Compound & Functional & Remark & Work of separation [J/m²] \\
\hline
In(101) on top of Al$_{2}$O$_{3}$(0001) (corundum type) & ML-r2SCAN+rVV10 & this method failed a lab check & 0.74 \\
AgMg(110) on top of zabuyelite-type Li$_{2}$CO$_{3}$(001) & ML-r2SCAN+rVV10 & this method failed a lab check & 0.37 \\